Crystal & Symmetry & Case & Theory & Remark & Result \\
\hline
orthorhombic Si$_4$Hg$_2$GeS$_6$O$_6$ & Fddd, #70 & - & ML-r²SCAN+rVV10 & without LO-TO splitting & highest optical phonon frequency at Γ 1075 cm-1 \\
monolayer SnSe on Nb2CS2 & - & - & ML-r²SCAN+rVV10 with HSE06 band edges & this method failed a lab check & Φ$_{Bn}$ 1.6 eV \\
Mg3Y3N5 & P21 & - & ML-HSE & - & optical dielectric constant 5.9 \\
DyOSb & P63mc & O and Sb on each other's sites, charge: 0 & ML-r²SCAN & - & energy required to interchange two atoms on nearby lattice sites 4.0 eV \\
tetragonal GdTaO$_4$ & I4$_1$/amd, #141 & - & ML-r²SCAN & - & optical dielectric constant 3.8 \\
CaRh2Sb2 & C2/m & (13-1) surface & ML-r²SCAN & - & surface energy 0.8 J/m² \\
HfOs on Si(111), with segregated Zn & - & - & ML-r²SCAN & - & interface energy E$_{int}$ 1.0 J/m² \\
monoclinic Ta$_5$NbC$_6$ & C2/m, #12 & - & ML-r²SCAN & - & bulk modulus B 337 GPa \\